# Predictions of a model fitted to DFT

monocalcium aluminate (CaAl2O4) [P2_1, No. 4], (10-1) facet; ML-r2SCAN; Ead of H using r²SCAN: 0.92 eV
Ni2Sc3 [R-3, No. 148]; ML-r2SCAN; shear modulus of elasticity: 15.7 GPa
PbNaBrF2 [P4mm, No. 99]; ML-r2SCAN; total (electronic + ionic) dielectric constant: 16.0
Al3LuSrO7 [Cmm2, No. 35]; ML-HSE06; optical permittivity ε_opt: 2.91
MnSi on InP(001); ML-r2SCAN; energy per unit interface area: 1.86 J m⁻²
ZrAgNaSe3 [Pnma, No. 62]; ML-HSE06, on the structure from r2SCAN; ion-clamped dielectric constant from the HSE06 hybrid functional: 7.38
Al5SiO2N5 [Cm, No. 8]; ML-r2SCAN; bulk modulus B: 202 GPa
zinc indate (ZnIn2O4) [Pnma, No. 62]; ML-r2SCAN; optical permittivity ε_opt: 4.29
TlZn2HV2O8 [P-1, No. 2]; ML-r2SCAN (remark: without LO-TO splitting); highest-frequency Γ mode without LO–TO splitting: 2747 cm⁻¹
ScMgRbBr6 [P-31c, No. 163]; ML-r2SCAN+rVV10; effective mass of electrons: 19.2 m_e
Zr2Hf3N4 [C2/m, No. 12]; ML-r2SCAN; E_f: -1.74 eV/atom
Ag2In5Li3Se10(11-1) surface [P-1, No. 2]; ML-r2SCAN; IP: 5.74 eV